Task: estimate the ML-r2SCAN+rVV10 result for BeS(110) on MnS(100) (remark: this method failed a lab check).
Answer: work of separation 0.5 J/m²

Q: What does ML-r2SCANh give for tetragonal BaTiNiP2 (space group I-4m2) (remark: without LO-TO splitting)?
A: The highest zone-center phonon is 389 cm-1.